ML-r2SCAN+rVV10 with HSE06 band edges gives trigonal Ge₂Sb₂Te₅(0001) deposited on rhombohedral CuGaO₂(011̄2) a barrier height for electrons going from the substrate to the film of -1.16 eV.

ML-r2SCAN+rVV10 with HSE06 band edges gives cubic Rb₂SnCl₆(110) deposited on tetragonal AlInAs₂(001) [zincblende (100)] a barrier height for electrons going from the substrate to the film of -0.91 eV.

ML-r2SCAN+rVV10 with HSE06 band edges predicts that tetragonal SrHCl(001) deposited on hexagonal Si₃N₄(101̄0) has a barrier height for electrons going from the substrate to the film of -1.20 eV.

ML-r2SCAN+rVV10 with HSE06 band edges gives α-BaCu₂S₂(100) deposited on cubic ZnSe(110) a barrier height for electrons going from the substrate to the film of 0.47 eV.

ML-r2SCAN+rVV10 with HSE06 band edges predicts that Fm-3m PbS(100) on F-43m ErAuSn(100) (remark: 4f levels left out) has a barrier height for electrons going from the substrate to the film of -0.56 eV.

ML-r2SCAN+rVV10 with HSE06 band edges gives R-3m NaTmS2(0001) on Pm-3m Ca3BiN(100) (remark: 4f levels left out) a barrier height for electrons going from the substrate to the film of -0.73 eV.

ML-r2SCAN+rVV10 with HSE06 band edges gives scheelite CaWO₄(001) deposited on orthorhombic Bi₂SiO₅(100) a barrier height for electrons going from the substrate to the film of 0.98 eV.

ML-r2SCAN+rVV10 with HSE06 band edges predicts that cubic TbNiSb(110) deposited on SiC(110) [F4̄3m] (remark: 4f levels left out) has a barrier height for electrons going from the substrate to the film of -0.43 eV.